Surrogate-model predictions

formula  space group  system  method  remark  result
monoclinic HfO2  -  Cu-on-Hf substitution and Cu at a site normally held by Hf side by side  ML-estimated HSE06  shallow levels aren't counted  transition level above valence band (-3/-4) 2.55 eV
monoclinic ZrO2  -  complex of C substituting for Zr and S substituting for O  ML-HSE06  shallow levels aren't counted  0/-2 charge-state transition energy above the VBM 4.32 eV
4H-SiC  P63mc  complex of Ca in place of one Si atom and Sn replacing a Si atom  ML-predicted HSE06  shallow levels aren't counted  0/-1 charge-state transition energy above the VBM 1.02 eV
β-gallium sesquioxide  C2/m, #12  defect pair of interstitial vanadium and Br at the O position  ML-predicted HSE06  shallow levels aren't counted  (2+/1+) double donor level above the valence band 3.52 eV